Values estimated by a neural network for materials that may not exist (not calculations):

ML-r2SCAN+rVV10 with HSE06 band edges predicts that an arsenic dopant on a sulfur site in Sb2S3 in P-1, No. 2 (at the chemical potential limit most favorable to the defect) (remark: further charges may be stable) has a defect formation energy of the -1 charge state for E_F at the valence band edge of 2.24 eV. ML-DFT-HSE06 predicts that Ru4H3BBa12N12 in Cm, No. 8 has a predicted E_g^dir of 0.96 eV. ML-r2SCAN+rVV10 gives CdTa2O6 in P1 a Debye temp. (from avg. phonon frequency) of 669 K. ML-r2SCAN+rVV10 predicts that CaCdSbCl in R-3m has an electron effective mass along c of 1.65 m_e. ML-r2SCAN + SOC predicts that Y2V2Bi2O11 in I4/mmm has an energy separation of the spin-split conduction bands of 0.0 meV. ML-DFT-r2SCAN predicts that Zr8Al2O3N3 in P-3m1, No. 164 has an Im ε_inter at ħω = 3 eV of 10.1. ML-DFT-r2SCAN predicts that Zr4LaAu5 in P4/mmm, No. 123 has a T_D of 201 K. ML-DFT-r2SCAN gives CaCoAuGe2 in I-4m2, No. 119 a normalized volume derivative of the magnetic moment, (V/M)(dM/dV) of 0.74.